According to ML-r²SCAN with hybrid band edges, a-Ta0.6Ti0.4O2.3 in contact with Si (remark: a learned potential made the glass; this method failed a lab check) has an electron barrier from Si into Ta0.6Ti0.4O2.3 of 0.39 eV.
At the ML-r²SCAN with hybrid band edges level, a-La0.6Al0.4O1.29N0.14 in contact with InAlAs2 (remark: a learned potential made the glass; this method failed a lab check) shows an electron barrier from InAlAs2 into La0.6Al0.4O1.29N0.14 of 1.84 eV.
At the ML-r²SCAN with hybrid band edges level, a-Ta0.9Dy0.1O1.95 in contact with 1L WS2 (remark: a learned potential made the glass; this method failed a lab check; 4f levels left out) shows an electron barrier from WS2 into Ta0.9Dy0.1O1.95 of 0.93 eV.
At the ML-r²SCAN with hybrid band edges level, amorphous Nd1O1.29N0.14 on Si3Ge (remark: a learned potential made the glass; this method failed a lab check; 4f levels left out) shows an electron barrier from Si3Ge into Nd1O1.29N0.14 of 1.50 eV.